Predictions of a model fitted to DFT for real and hypothetical materials (not first-principles results):

ML-r2SCAN meta-GGA run on cubic Ru2MnAl [Fm-3m] finished: permittivity at 633 nm (ε1) = 3.9